compound & space group & case & functional & surface energy [J/m²] \\
\hline
GaMo$_{4}$Si$_{3}$ & I4/mcm & (001) surface & ML-r²SCAN & 2.12 \\